Estimates, from a fitted model

# ML-estimated bulk modulus B [GPa]; ML-estimated thermal conductivity λ [W/mK]; ML-estimated formation enthalpy per atom [eV/atom]; ML-estimated point of fusion [kelvins]; ML-estimated modulus of rigidity [GPa]
Zn₀.₆₈Fe₀.₃₂Se: 56 3.05 -0.68 1399 24.0
As₃Gd₃Mn₉O₁₅W₂: 102 2.03 -2.12 1678 51
Cl₃Mn: 15.3 1.64 -1.28 608 9.8
YMg2MnBr3O12: 50.0 1.79 -1.46 983 29.8
Cs0.99Rb0.01CSN: 12.8 1.10 -0.49 520 4.81
FePtRh₃V₂₅: 194 16.1 -0.22 1692 76
AlLi₂N: 65 30.4 -0.66 1190 53
CoSSn: 109 4.22 -0.40 1203 66